Properties predicted by machine learning for known or invented materials (not simulated directly)

- NiRuSi in P-62m, No. 189, (10-10) face: ML-DFT (r2SCAN) surface energy 2.40 J/m²
- AgFeTa2O6 in C2/m, (110) surface: ML-DFT (r2SCAN) surface energy 0.67 J/m²
- Ti5S2 in C2/c, No. 15, (10-1) face: ML-DFT (r2SCAN) surface energy 1.65 J/m²
- Fe2O3 in R-3c, (01-12) surface: ML-r²SCAN+U+rVV10 surface energy 1.55 J/m²